Surrogate-model predictions

## Pt(111) deposited on PtSi(011)
estimated r²SCAN+rVV10 results
remark: this method has passed no lab check, and failed one on pairs that react
ideal work of separation: 3.6 J/m²

## Cr(100) [Im3̄m]/MgMoN₂(101̄2) [P6₃/mmc]
estimated r²SCAN+rVV10 results
remark: this method failed a lab check: work of separation
ideal work of separation: 4.1 J/m²

## SnSe(100) [Pnma]/MnO₂(100) [P4₂/mnm]
estimated r²SCAN+rVV10 results
ideal work of separation: 0.7 J/m²

## K(110) on AlF3(11−20) (rhombohedral trifluoride structure)
estimated r²SCAN+rVV10 results
remark: this method failed a lab check: a work of adhesion's change between two substrates
ideal work of separation: 0.6 J/m²

## Ni₃Sn₄(201̄) [C2/m]/AlAs(111)B [F4̄3m]
estimated r²SCAN+rVV10 results
remark: this method failed a lab check: work of separation
ideal work of separation: 1.6 J/m²

## Cu(110) [Fm3̄m]/PbTi₃O₇(100) [P2₁/m]
estimated r²SCAN+rVV10 results
remark: this method failed a lab check: work of separation
ideal work of separation: 1 J/m²

## WC(101̄0) [P6̄m2]/MnGa(001) [P4/mmm]
estimated r²SCAN+rVV10 results
ideal work of separation: 5.5 J/m²

## Fe₃C(110) [Pnma]/RuAl(110) [Pm3̄m]
estimated r²SCAN+rVV10 results
ideal work of separation: 3.9 J/m²

## R-3c Fe2O3(10-11) on R3m InSe(0001)
estimated r²SCAN+rVV10 results
ideal work of separation: 0.3 J/m²

## P6/mmm LaGa2(0001) on Pm-3m VIr3(110)
estimated r²SCAN+rVV10 results
ideal work of separation: 4 J/m²

## Fm-3m Ir(111) on Fm-3m LiCl(100)
estimated r²SCAN+rVV10 results
remark: this method failed a lab check: work of separation
ideal work of separation: 0.5 J/m²

## Na(110) deposited on YB₆(111)
estimated r²SCAN+rVV10 results
remark: this method has passed no lab check, and failed one on pairs that react
ideal work of separation: 0.9 J/m²

## ErAs(100) [Fm3̄m]/AlInAs₂(100) [P4̄m2] [zincblende (110)]
estimated r²SCAN+rVV10 results
remark: this method failed a lab check: work of separation
ideal work of separation: 0.9 J/m²

## ScSe(100) [Fm3̄m]/Bi₂TeO₆(010) [Cmce]
estimated r²SCAN+rVV10 results
remark: this method failed a lab check: work of separation
ideal work of separation: 3.2 J/m²

## Al(100) [Fm3̄m]/SrCuAs(112̄0) [P6₃/mmc]
estimated r²SCAN+rVV10 results
remark: this method failed a lab check: work of separation
ideal work of separation: 1.3 J/m²

## IrO₂(110) [P4₂/mnm]/BaTiO₃(100) [P4mm]
estimated r²SCAN+rVV10 results
remark: this method failed a lab check: work of separation
ideal work of separation: 2.3 J/m²

## CoGa(110) [Pm3̄m]/PrBr₃(101̄1) [P6₃/m]
estimated r²SCAN+rVV10 results
remark: this method failed a lab check: work of separation
ideal work of separation: 0.3 J/m²

## ScAuSn(100) [F4̄3m]/Mg₂Si(110) [Fm3̄m]
estimated r²SCAN+rVV10 results
ideal work of separation: 1.6 J/m²

## CuBS₂(101) [I4̄2d]/Gd₃BiO₃(001) [C2/m]
estimated r²SCAN+rVV10 results
ideal work of separation: 1.1 J/m²

## Ta₄AlC₃(0001) [P6₃/mmc]/BeTe(110) [F4̄3m]
estimated r²SCAN+rVV10 results
remark: this method failed a lab check: work of separation
ideal work of separation: 2 J/m²

## V₆C₅(0001) [P3₁12]/HoTe(100) [Fm3̄m]
estimated r²SCAN+rVV10 results
ideal work of separation: 2.2 J/m²

## Nb₃Sn(111) [Pm3̄n]/Pb(111) [Fm3̄m]
estimated r²SCAN+rVV10 results
ideal work of separation: 2.2 J/m²

## Pm-3n W(111) on P-3m1 CaZn2As2(0001)
estimated r²SCAN+rVV10 results
remark: this method failed a lab check: work of separation
ideal work of separation: 3.2 J/m²

## P-6m2 MoP(10-11) on P63/mmc Ti(10-11)
estimated r²SCAN+rVV10 results
ideal work of separation: 4.6 J/m²

## Gd₂BiO₂(101) [I4/mmm]/TiS₂(0001) [P3̄m1]
estimated r²SCAN+rVV10 results
remark: this method failed a lab check: work of separation
ideal work of separation: 1.2 J/m²

## Pm-3m BaSnO3(100) on Pa-3 RuTe2(100)
estimated r²SCAN+rVV10 results
ideal work of separation: 0.5 J/m²

## Ta₂C(011̄1) [P3̄m1]/IrO₂(110) [P4₂/mnm]
estimated r²SCAN+rVV10 results
ideal work of separation: 3.8 J/m²

## Nb₅Ge₃(110) [I4/mcm]/Co₂Si(100) [Pnma]
estimated r²SCAN+rVV10 results
ideal work of separation: 5 J/m²

## R-3m Bi(0001) on R-3m RbDyS2(10-11)
estimated r²SCAN+rVV10 results
remark: this method failed a lab check: work of separation
ideal work of separation: 0.3 J/m²

## Hf(0001) deposited on CaO(001)
estimated r²SCAN+rVV10 results
remark: this method failed a lab check: a work of adhesion's change between two substrates
ideal work of separation: 1 J/m²

## MnPt(101) [P4/mmm]/TaSb₂(201̄) [C2/m]
estimated r²SCAN+rVV10 results
ideal work of separation: 2.2 J/m²

## ScSe(100) [Fm3̄m]/Ta₂Se(001) [P4/nmm]
estimated r²SCAN+rVV10 results
ideal work of separation: 0.5 J/m²